## cubic SnTe(100) with a cubic LiI(100) overlayer, coincidence cell 3
ML-r2SCAN+rVV10 with HSE06 band edges results
valence band offset (LiI relative to SnTe): -2.23 eV

## marcasite-type OsSb₂(010) with a rock-salt LiF(100) overlayer
ML-r2SCAN+rVV10 with HSE06 band edges results
valence band offset (LiF relative to OsSb₂): -4.06 eV

## cubic BaZrO₃(110) with a rhombohedral TlSbTe₂(0001) overlayer
ML-r2SCAN+rVV10 with HSE06 band edges results
valence band offset (TlSbTe₂ relative to BaZrO₃): 3.12 eV

## orthorhombic LaFeO₃(100) with a sulvanite-type Cu₃TaTe₄(110) overlayer
ML-r2SCAN+rVV10 with HSE06 band edges results
valence band offset (Cu₃TaTe₄ relative to LaFeO₃): 2.05 eV

## I41/amd ZrSiO4(110) on R-3m RbLaO2(10-14)
ML-r2SCAN+rVV10 with HSE06 band edges results
valence band offset (ZrSiO₄ relative to RbLaO₂): -2.30 eV

## P63/m PrBr3(10-10) on R-3c Al2O3(0001), fit 2
ML-r2SCAN+rVV10 with HSE06 band edges results
remark: 4f levels left out
valence band offset (PrBr₃ relative to Al₂O₃): -0.42 eV

## spinel Mg₂GeO₄(111) with a cubic BaO(100) overlayer
ML-r2SCAN+rVV10 with HSE06 band edges results
valence band offset (BaO relative to Mg₂GeO₄): 1.86 eV

## rhombohedral RbLuO₂(0001) with a rhombohedral CaSnF₆(01-12) overlayer, coincidence cell 2
ML-r2SCAN+rVV10 with HSE06 band edges results
valence band offset (CaSnF₆ relative to RbLuO₂): -6.41 eV

## rhombohedral GeSe(11-20) with a rhombohedral KDyS₂(10-14) overlayer
ML-r2SCAN+rVV10 with HSE06 band edges results
remark: 4f levels left out
valence band offset (KDyS₂ relative to GeSe): -1.39 eV

## monoclinic Ag₂SiS₃(10-1) with a cubic AgCl(110) overlayer
ML-r2SCAN+rVV10 with HSE06 band edges results
valence band offset (AgCl relative to Ag₂SiS₃): -0.26 eV

## monoclinic BiVO₄(010) with an α-B₆O(0001) overlayer
ML-r2SCAN+rVV10 with HSE06 band edges results
valence band offset (B₆O relative to BiVO₄): 0.53 eV

## γ-Bi₂MoO₆(120) with a rhombohedral KLaO₂(0001) overlayer
ML-r2SCAN+rVV10 with HSE06 band edges results
valence band offset (KLaO₂ relative to Bi₂MoO₆): 1.46 eV

## P63/mmc Al5C3N(0001) on Pnma CaTiO3(100)
ML-r2SCAN+rVV10 with HSE06 band edges results
valence band offset (Al₅C₃N relative to CaTiO₃): 2.95 eV

## cubic AlP(110) with a rhombohedral AlF₃(01-12) overlayer
ML-r2SCAN+rVV10 with HSE06 band edges results
valence band offset (AlF₃ relative to AlP): -6.29 eV

## orthorhombic HfGeTe₄(010) with an orthorhombic GeSe(100) overlayer
ML-r2SCAN+rVV10 with HSE06 band edges results
valence band offset (GeSe relative to HfGeTe₄): -0.17 eV

## trigonal Ge₂As₂Te₅(0001) with a tetragonal BaO₂(110) overlayer
ML-r2SCAN+rVV10 with HSE06 band edges results
valence band offset (BaO₂ relative to Ge₂As₂Te₅): -0.72 eV